Properties predicted by machine learning

crystal	space group	case	functional	remark	result
HgMgS (Hg content 18.75%)/GaPSb (Sb content 31.25%) heterojunction on In$_{0.375}$Ga$_{0.625}$As(001)	-	-	ML-HSE06 + SOC	this method failed a lab check	valence band offset ΔE$_v$ (positive if lower in GaP$_{0.6875}$Sb$_{0.3125}$) -2.0 eV
EuRhGe	Pnma	(101) surface	ML-RPBE	-	RPBE-calculated oxygen adsorption energy ΔE_O* -0.7 eV
B$_2$P$_2$O$_7$F$_2$ (0001)	#147	-	ML-r2SCAN	-	VBM depth below vacuum 9.0 eV
Ca$_{0.5}$Pb$_{0.5}$Zr$_{0.5}$Ge$_{0.5}$O$_3$/NaSbO$_3$ heterojunction on SrSn$_{0.75}$Ti$_{0.25}$O$_3$(001)	-	-	an ML model of a dielectric-dependent hybrid + SOC	this method failed a lab check	conduction band offset ΔE$_c$ (positive if lower in Ca$_{0.5}$Pb$_{0.5}$Zr$_{0.5}$Ge$_{0.5}$O$_3$) -3.1 eV